Neural-network predictions for possibly hypothetical materials (not simulated directly).

formula & symmetry & method & minimum unscreened plasma energy over polarizations [eV] \\
\hline
orthorhombic Sr2FeC & No. 71 & ML-r2SCAN+rVV10 & 1.12 \\
Ba2NiZn5 & Cmcm & ML-r²SCAN & 2.39 \\
cubic Nb15TcC16 & No. 229 & ML-r²SCAN & 4.78 \\
orthorhombic MgY2N3 & No. 62 & ML-r²SCAN & 1.90 \\
Ni2Au3In4Si & P-4m2 & ML-r²SCAN & 4.57 \\
orthorhombic Mg16Zn3PdRh6 & No. 63 & ML-r²SCAN & 3.52 \\
orthorhombic ZrIrPdCu & No. 47 & ML-r²SCAN & 2.88 \\
Nb2NaAs & P21/m & ML-r²SCAN & 1.60 \\
Ba4Cu2IrO7F5 & P-4 & ML-r2SCAN+rVV10 & 0.18 \\
CeZr4Cd3Mo2W8 & R-3m & ML-r²SCAN & 2.07 \\
tetragonal Ti2MnPd & No. 121 & ML-r²SCAN & 3.41 \\
TaAl5 & P6322 & ML-r²SCAN & 3.77 \\
tetragonal CuZn2MnS4 & No. 121 & ML-r²SCAN & 2.19 \\
hexagonal SmRh3B2 & No. 191 & ML-r²SCAN & 3.16 \\
monoclinic Ag4Au3Cr2 & No. 12 & ML-r²SCAN & 4.23 \\
orthorhombic Pd2IrTe2 & No. 72 & ML-r²SCAN & 3.04 \\